Predictions of a model fitted to DFT for materials that may not exist (not simulated directly)

Calculations on Hg3TiTe2F6 (R-3m) with ML-DFT (r2SCAN) yield a r2SCAN band gap without spin-orbit coupling of 2.43 eV.
Calculations on the InP/InAlAs (31.25% In) heterojunction on a (001) In0.375Al0.625As substrate with ML-HSE06+SOC yield a predicted bandgap of the first layer of 1.41 eV.
Calculations on ReMg2LaH8 (P-3m1) with ML-DFT (r2SCAN) yield a r2SCAN band gap without spin-orbit coupling of 1.71 eV.
Calculations on amorphous Ti–Sn–Te–Se (21 at.% Ti, 9 at.% Sn, 27 at.% Te and 43 at.% Se) with ML-r2SCAN+rVV10 (remark: a learned potential made the glass) yield an average number of nearest neighbors per atom of 3.5.
With ML-r2SCAN+U, we obtain for MnCoRb2O4 (Cmc2_1) a widest gap in the phonon density of states of 98 cm-1.
Calculations on In4Li2IrLa (R-3m) with ML-DFT (r2SCAN) yield an optical reflectivity R at 550 nm of 51.7 %.
With ML-DFT (r2SCAN), we obtain for Zr2N3In2 (R3m) a first-moment Debye temperature of 547 K.
Calculations on Ba2AgSb (Fm-3m) with ML-r2SCAN+rVV10 yield an elastic anisotropy (universal index) of 0.228.
Calculations on Pd2InF7 (P21212) with ML-hybrid DFT (HSE06) yield an optical reflectivity at photon energies below E_g of 0.0634.
With ML-r2SCAN+U and HSE06, we obtain for Mo4InCuTe8 (F-43m) an energy-harvesting figure of merit FOM_max of 0.00 GPa.
Calculations on Pt3Ni3Ta2 (Pmmm) with ML-DFT (r2SCAN) yield a lowest unscreened intraband plasma energy over electric-field directions of 2.80 eV.
Calculations on ZnMoTaAl (P4mm) with ML-DFT (r2SCAN) yield a lowest unscreened intraband plasma energy over electric-field directions of 2.84 eV.